Estimated by a model fitted to DFT

According to estimated r2SCAN+rVV10, P63mc ZnO(10-10) on Pnma NaMgF3(010) has a work per unit area to separate the interface into two free surfaces of 1 J/m^2.
At the estimated r2SCAN+rVV10 level, Fd-3m LuRh2(100) on P-3m1 Ta2C(0001) shows a work per unit area to separate the interface into two free surfaces of 4.7 J/m^2.
According to estimated r2SCAN+rVV10, CoSn$_{2}$ (110) on a BeO (10$\bar{1}$0) substrate (remark: this method failed a lab check: work of separation) has a work per unit area to separate the interface into two free surfaces of 0.8 J/m^2.
According to estimated r2SCAN+rVV10, Ta (100) on a Zn$_{3}$Mo$_{2}$O$_{9}$ (001) substrate (remark: this method failed a lab check: work of separation) has a work per unit area to separate the interface into two free surfaces of 3.1 J/m^2.
According to estimated r2SCAN+rVV10, WSi$_{2}$ (001) on a NaCl (110) substrate (remark: this method failed a lab check: work of separation) has a work per unit area to separate the interface into two free surfaces of 0.5 J/m^2.
At the estimated r2SCAN+rVV10 level, NbO (100) on a ZrCoBi (110) substrate (remark: this method failed a lab check: work of separation) shows a work per unit area to separate the interface into two free surfaces of 2.8 J/m^2.
At the estimated r2SCAN+rVV10 level, P63/mmc Tb(10-11) on Pm-3m CoGa(110) shows a work per unit area to separate the interface into two free surfaces of 3 J/m^2.
At the estimated r2SCAN+rVV10 level, SmRh (110) on a Si (111) substrate (remark: this method failed a lab check: work of separation) shows a work per unit area to separate the interface into two free surfaces of 2.9 J/m^2.
At the estimated r2SCAN+rVV10 level, Al-terminated 211 MAX-structured Ti$_{2}$AlN (0001) covered by La (111) (remark: this method has passed no lab check, and failed one on pairs that react) shows a reversible work per unit area to separate the interface into two free surfaces of 2.4 J/m^2.
According to estimated r2SCAN+rVV10, Fm-3m LiF(100) on I4/mmm Ca4As2O(001) has a work per unit area to separate the interface into two free surfaces of 0.4 J/m^2.
According to estimated r2SCAN+rVV10, NbAs (101) on a CrB (010) substrate has a work per unit area to separate the interface into two free surfaces of 3.8 J/m^2.
According to estimated r2SCAN+rVV10, Y(0001) on SiC(10−10) (4H structure) (remark: this method failed its lab check) has a reversible work per unit area to separate the interface into two free surfaces of 3.7 J/m^2.
According to estimated r2SCAN+rVV10, ilmenite-structured MgTiO$_{3}$ (10$\bar{1}$4) covered by Fe (110) (remark: this method failed a lab check: a work of adhesion's change between two substrates) has a reversible work per unit area to separate the interface into two free surfaces of 1.7 J/m^2.
According to estimated r2SCAN+rVV10, TaAs (001) on a Cu$_{3}$NbSe$_{4}$ (100) substrate (remark: this method failed a lab check: work of separation) has a work per unit area to separate the interface into two free surfaces of 0.6 J/m^2.
At the estimated r2SCAN+rVV10 level, Sr$_{2}$NBr (10$\bar{1}$4) on a CaI$_{2}$ (0001) substrate shows a work per unit area to separate the interface into two free surfaces of 0.3 J/m^2.
At the estimated r2SCAN+rVV10 level, In (101) on a LaInO$_{3}$ (100) substrate (remark: this method failed a lab check: work of separation) shows a work per unit area to separate the interface into two free surfaces of 0.9 J/m^2.